Output of a DFT surrogate for possibly hypothetical materials (not calculations)

formula	symmetry	case	method	remark	result
amorphous (WO₃)₀.₈₆₄(Al₂O₃)₀.₁₃₆	-	-	ML-r2SCAN with HSE06's shift	a learned potential made the glass; this method failed a lab check	estimated Tauc gap 4.17 eV
C12H14N4	P21	-	ML-r²SCAN	-	electronic part of the relative permittivity at the r²SCAN level 2.90
monoclinic Cu₂HgPTe₃Se	Cm	Hg-site vacancy (V_Hg), in the growth that favours it most	ML-r2SCAN+rVV10 with HSE06 band edges	further charges may be stable	defect formation enthalpy with the Fermi energy at midgap 0.52 eV
ZrTiC	R-3m	(10-17) surface	ML-r²SCAN	-	vacuum work function 3.60 eV